Machine-learning estimates, not calculations

{"formula": "GaAs (110)/SrAu2O4 (110) junction", "xc": "ML-r2SCAN+rVV10", "separation work [J/m2]": 1.84}